Surrogate-model predictions

Crystal & Functional & Remark & Work per unit area to separate the interface into two free surfaces [J/m2] \\
\hline
tantalum phosphide (001) with a Nb$_{2}$Se$_{3}$(10$\bar{1}$) overlayer & surrogate r2SCAN+rVV10 & - & 2.75 \\
Pnma PtGe(001) on P63mc MoN(10-10) & surrogate r2SCAN+rVV10 & - & 2.26 \\
Pbam Ca2SnO4(101) on Pn-3m SiC2N4(110) & surrogate r2SCAN+rVV10 & - & 0.52 \\
hexagonal niobium nitride (10$\bar{1}$2) with a NbRu(101) overlayer & surrogate r2SCAN+rVV10 & - & 4.14 \\
P6/mmm CoSn(0001) on P63/mmc Ti3AlC2(0001) & surrogate r2SCAN+rVV10 & - & 4.91 \\
scandium antimonide (100) with a cubic lanthanum(100) overlayer & surrogate r2SCAN+rVV10 & - & 1.68 \\
dititanium oxide (01$\bar{1}$1) with a protactinium nitride (111) overlayer & surrogate r2SCAN+rVV10 & - & 2.8 \\
bismuth oxysulfide (110) with a chromium aluminum carbide (0001) overlayer & surrogate r2SCAN+rVV10 & this method failed a lab check: work of separation & 2.19 \\
iron rhodium (110) with a niobium-tin(110) overlayer & surrogate r2SCAN+rVV10 & - & 4.41 \\
zirconium tritelluride (001) with a V$_{3}$B$_{2}$(201) overlayer & surrogate r2SCAN+rVV10 & - & 1.86 \\
Fm-3m Al(100) on Cmcm ZrSi(010) & surrogate r2SCAN+rVV10 & - & 2.4 \\
I41/amd Sn(101) on F-43m GaSb(110) & surrogate r2SCAN+rVV10 & this method failed a lab check: work of separation & 0.78 \\
P-6m2 WC(11-20) on Pm-3m FeNi3(111) & surrogate r2SCAN+rVV10 & - & 4.26 \\
rubidium iodide (110) with a cubic cadmium sulfide (110) overlayer & surrogate r2SCAN+rVV10 & - & 0.34 \\
LuRh$_{2}$(100) with a Sr$_{2}$Nb$_{5}$O$_{9}$(001) overlayer & surrogate r2SCAN+rVV10 & - & 2.18 \\
Ta$_{2}$GaC(0001) with a cobalt monoboride (210) overlayer & surrogate r2SCAN+rVV10 & - & 5.48 \\
Pnnm FeAs2(010) on Pbca HfO2(011) & surrogate r2SCAN+rVV10 & - & 0.67 \\
lithium antimonide (100) with a calcium oxide (100) overlayer & surrogate r2SCAN+rVV10 & - & 0.95 \\
tantalum arsenide (103) with an YPt$_{3}$(100) overlayer & surrogate r2SCAN+rVV10 & - & 3.14 \\
Ag$_{2}$ZnSiO$_{4}$(010) with a strontium peroxide (001) overlayer & surrogate r2SCAN+rVV10 & - & 0.74 \\
niobium monoboride (111) with a niobium(110) overlayer & surrogate r2SCAN+rVV10 & - & 4.77 \\
magnesium antimonate (001) with a neodymium antimonide (100) overlayer & surrogate r2SCAN+rVV10 & this method failed a lab check: work of separation & 2.92 \\
tin(110) with a tantalum digermanide (10$\bar{1}$1) overlayer & surrogate r2SCAN+rVV10 & - & 1.88 \\
copper gallium diselenide (110) with a Ba$_{3}$SnO(110) overlayer & surrogate r2SCAN+rVV10 & this method failed a lab check: work of separation & 1.28 \\
beryllium telluride (100) with a magnesium selenide (100) overlayer & surrogate r2SCAN+rVV10 & - & 0.93 \\
monoclinic molybdenum dioxide (100) with a LiPb(01$\bar{1}$2) overlayer & surrogate r2SCAN+rVV10 & - & 1.49 \\
I4/m Zr5Te4(110) on P-3m1 Er2O2Se(0001) & surrogate r2SCAN+rVV10 & this method failed a lab check: work of separation & 1.01 \\
tantalum nitride (10$\bar{1}$1) [P$\bar{6}$m2] with a trititanium aluminide (0001) overlayer & surrogate r2SCAN+rVV10 & - & 4.23 \\
C2/m CoGe(100) on Pmc21 AlGaN2(100) [wurtzite (11-20)] & surrogate r2SCAN+rVV10 & this method failed a lab check: work of separation & 1.83 \\
rubidium fluoride (100) with a BaMg$_{2}$P$_{2}$(0001) overlayer & surrogate r2SCAN+rVV10 & - & 0.67 \\
P63/mmc Ru(0001) on Pnma BaCu2Se2(101) & surrogate r2SCAN+rVV10 & this method failed a lab check: work of separation & 2.43 \\
potassium hexafluorosilicate (111) with a niobium(111) overlayer & surrogate r2SCAN+rVV10 & this method failed a lab check: work of separation & 0.37 \\